Machine-learning estimates, not calculations

Pnnm NiSb<sub>2</sub>(010) grown on Fm-3m NbC(100) by estimated r2SCAN+rVV10 -> work of separation 1.01 J m-2
P6/mmm ZrB<sub>2</sub>(10-11) grown on P2<sub>1</sub>/m Ir<sub>4</sub>Si<sub>5</sub>(001) by estimated r2SCAN+rVV10 -> work of separation 3.43 J m-2